We used a machine-learned model to estimate what the named method would give for every value below; these are not calculations or measurements. Some random noise has been added.

Within ML-estimated r2SCAN+rVV10, the relaxed separation work (lower of the values for leaving the impurity on the film or on the substrate) for Ag(111) bonded to Ti-ended Mn5Si3-type Ti5Si3(0001) with P at an areal density of 4.2 nm^-2 in between (remark: this method has passed no lab check, and failed one on pairs that react) comes to about 1.77 J/m2.
The work of separation (relaxed separated slabs minus the joined interface, per unit area, with the impurity on its preferred side) that ML-estimated r2SCAN assigns to Rh(001)/4H-type SiC(10-10) with N at an areal density of 12.9 nm^-2 between film and substrate (remark: not checked against measurements) is about 2.1 J/m².
The short answer is that the ML-estimated r2SCAN best-site segregation energy for a single W interstitial at the boundary between Si(110) and a film of LaGe (remark: an idealized interface) is about -3.0 eV.
Property: relaxed work of adhesion; system: NiAl(110)/HfN(001) (rock salt structure) with a sheet density of 1.3e15 B atoms per cm² between film and substrate (remark: not checked against measurements); ML-estimated r2SCAN value: 2.30 J/m².
The value we adopt for the ML-estimated HSE06 complex binding energy (sum of the two neutral formation energies minus that of the neutral pair) of a single H interstitial as a nearest neighbour of Y on the Zn sublattice in wurtzite ZnO is 0.5 eV.
Using ML-estimated HSE06, we find that the binding energy (neutral pair relative to its separate neutral parts, positive if bound) for Ba on the Si sublattice paired with substitutional Nb on the Ge site at nearest-neighbour distance in SiGe, ordered as zinc blende (the real alloy is random) is 3.2 eV.
The predicted pair binding energy (energy of the isolated neutral defects minus that of the neutral pair) for a single W interstitial paired with an extra Fe atom between lattice sites at nearest-neighbour distance in Al2O3 (C2/m), using ML-estimated HSE06, is 1.9 eV.
